Estimates, from a fitted model

ML-estimated thermal conductivity [W/(m K)]:
CsGdMo2S8: 1.33
Rb2FeSe2O8: 1.92
SiIO4F11: 1.16
Os0.7Ir0.3Se2: 6.1
Co2ZnZr5Sb9: 7.0
SnSc2Se [Cmcm]: 16.3
V2P4Se13: 1.73
Cu0.68Ag0.3In0.95Al0.05Te2: 1.49